Compound, Symmetry, System, Functional, Remark, Result
Ac₂SeSI₂, No. 164, -, ML-HSE06 hybrid DFT, -, predicted band gap 3.3 eV
TaONiPt, Pmmm, -, ML-r2SCAN meta-GGA, -, shear modulus 81 GPa
K₅AgO₂Se (001), No. 123, from the bulk band edges, ML-HSE06 hybrid DFT, -, ionization energy 2.9 eV
Im-3m Ta(110) on Fd-3m ZnAl2S4(110), -, -, ML-r²SCAN+rVV10 with HSE06 band edges, this method failed a lab check, electron barrier 0.8 eV
rhodium(111)/strontium stannate (001) (orthorhombic perovskite type) stack, -, -, ML-r²SCAN+rVV10, this method failed a lab check, work of separation 1.9 J/m²
"GaPSb (81.25% Sb)/InAlAs (81.25% In), (001) orientation, at the in-plane lattice constant of InAs", -, -, ML-HSE06 + spin-orbit coupling, this method failed a lab check, hole barrier from the first layer into the second 0.6 eV
Sr2Co(OH)6, P21/c, -, ML-r²SCAN+U, -, formation energy -1.8 eV/atom
49.3Al₂O₃·37.3TiO₂·13.4HfO₂ glass, -, -, ML-r²SCAN with HSE06's shift, a learned potential made the glass; this method failed a lab check, predicted Tauc gap 4.4 eV
amorphous In33Sb31Zn29Ga7 oxide, -, -, ML-r2SCAN meta-GGA, a learned potential made the glass, static dielectric constant 15
amorphous Si84Sc16 oxynitride with 18% N, -, -, an ML model of a learned potential, -, density 2.6 g/cm³
YAu₂Ga (010), No. 63, -, ML-r2SCAN meta-GGA, -, surface energy 1.1 J/m2
film of α2-Ti₃Al(10-10) on cubic lanthanum phosphide (100), -, -, ML-r²SCAN+rVV10 with HSE06 band edges, this method failed a lab check, electron barrier -0.4 eV
Bi₂Ti₄O₁₁ (100), No. 15, -, ML-r²SCAN+U, -, surface energy 0.7 J/m2
ScZrRhPtAs₂, No. 160, -, ML-r2SCAN meta-GGA, -, shear modulus 62 GPa
Sc₃Al₈AcO₁₈ (100), No. 11, -, ML-RPBE, -, adsorption energy of H by RPBE 0.9 eV
Cs₂NaP₃O₆S₃, No. 198, -, ML-HSE06 hybrid DFT, -, predicted band gap 5.5 eV
CsTi₁₁Bi₃, No. 164, -, ML-r²SCAN+rVV10, -, shear modulus 23 GPa
CrSi₂SO₈, No. 55, -, ML-r²SCAN+U, -, hole mass 20 m_e
amorphous Hf55Al23Pb22 oxide, -, -, ML-r²SCAN+rVV10, a learned potential made the glass, Young's modulus 101 GPa
InGaP₂(110)–tin triphosphide interface, -, -, ML-r2SCAN meta-GGA, -, interface energy 0.6 J/m²
"rhombohedral barium hexafluorotitanate (01-12)/tetragonal tin dioxide (100) interface, lattice match 2", -, -, ML-r²SCAN+rVV10 with HSE06 band edges, -, valence offset (film less substrate) -2.3 eV
"In₀.₁₂₅Ga₀.₈₇₅As₀.₆₈₇₅Sb₀.₃₁₂₅/InAlP (50% In), (001) orientation, at the in-plane lattice constant of GaAs₀.₁₂₅P₀.₈₇₅", -, -, ML-HSE06 + spin-orbit coupling, this method failed a lab check, hole barrier from the first layer into the second 1.4 eV
HfSn₂O₄, No. 135, oxygen vacancy defect (VO), ML-DD-RSH-CAM, further charges may be stable, transition level above valence band (+1/0) 1.6 eV
BeMoN2, P63mc, (0001) surface, ML-r²SCAN+rVV10, -, ionization energy 4.0 eV